# Estimates from a network trained on simulations for real and hypothetical materials

Task: estimate the ML-r2SCAN result for tetragonal Mg3CuGa12 (P4/mmm).
Answer: lowest plasma frequency ω_p 7.87 eV

Q: What does ML-r2SCAN give for triclinic Ti3Nb3V2N8 (P1)?
A: The lowest plasma frequency ω_p is 1.96 eV.

Task: estimate the ML-r²SCAN+rVV10 result for tetragonal Ba7Sb3O2 (I4/mmm).
Answer: lowest plasma frequency ω_p 0.85 eV

Q: What does ML-r2SCAN give for hexagonal CaRh2Ga (P63/mmc)?
A: The lowest plasma frequency ω_p is 2.69 eV.